Neural-network predictions

When Sr4Cl6O (P63mc) is calculated with ML-r2SCAN+rVV10 and r2SCAN, the polaronic electron mass is 0.75 m0.
We ran ML-r2SCAN+rVV10 and r2SCAN on triclinic Ga2ZnTe3S (No. 1) and found that its polaronic electron mass is 0.266 m0.